| formula | space group | system | theory | surface energy per unit area [J/m2] |
|---|---|---|---|---|
| Na₂YBiS₄ | P2/m, No. 10 | (001) slab | ML-r2SCAN+rVV10 | 0.58 |
| Ba6NaHf2Ti4VO20 | P-4 | (001) surface | ML-r2SCAN+rVV10 | 1.28 |
| YMnGa₄Al₂ | I4₁/amd, No. 141 | (101) slab | ML-r²SCAN | 1.06 |
| Nb₃FeN₃ | P-1, No. 2 | (101) slab | ML-r²SCAN | 1.93 |